compound, space group, method, predicted bandgap [eV]
tetragonal Be2PtAl, No. 123, ML-r2SCAN, 0.00
rhombohedral W2Co11InTa2Ba3, No. 166, ML-r2SCAN, 0.00